Output of a DFT surrogate for materials that may not exist (not simulated directly)

C10H10Co2O8S2 in P2_1/c by ML-r2SCAN+rVV10 shifted to the HSE06 gap -> refractive index in the long-wavelength limit 1.77
Sc6AsSb3Se2 in C2/m by ML-DFT (r2SCAN) -> Poisson's coefficient ν 0.237
IrNiMnZr in Pmmm by ML-DFT (r2SCAN) -> transverse wave speed cT 2.47 km/s
LaPS4 in P21/m by ML-r2SCAN with spin–orbit coupling -> conduction band spin splitting parameter αc 0.0000 eV Å
SnZn5Pt6 in Cmmm by ML-DFT (r2SCAN) -> imaginary part of the relative permittivity at 633 nm 13.3
GaV2LaO8 in P-3 by ML-hybrid DFT (HSE06) -> index of refraction (n) 1.93
Bi2AgN3O9 in P-1 by ML-DFT (r2SCAN) -> Young's modulus 41.4 GPa
SnCs2Te2Se in Cmc2_1 by ML-r2SCAN+rVV10 -> elastic stiffness C12 11 GPa
ScCrF6 in Fm-3m by ML-DFT (r2SCAN) -> θD (from mean phonon frequency) 588 K
Cu4VPd4 in I4/mmm by ML-DFT (r2SCAN) -> ε″ (interband, 1.5 eV) 42.5
Ta4Fe3Ni2Sn3 in Amm2 by ML-DFT (r2SCAN) -> ε″ (interband, 1 eV) 32.8
MoZr3 in R-3m by ML-DFT (r2SCAN) -> (ρλ)_max (worst transport axis) 12.4 ×10⁻¹⁶ Ω m²
PtInRb2Br8 in P2_1 by ML-hybrid DFT (HSE06) -> predicted band gap including spin-orbit coupling 1.58 eV
CeRbKS3 in P1 by ML-r2SCAN+rVV10 shifted to the HSE06 gap -> α_direct at λ = 589 nm 0.0 per μm
ZrNaKSBr10 in P-1 by ML-r2SCAN+rVV10 shifted to the HSE06 gap -> optical birefringence at 589 nm 0.123
Zr2La2O5Te2 in I4/mmm by ML-r2SCAN+rVV10 -> maximum phonon frequency 895 cm-1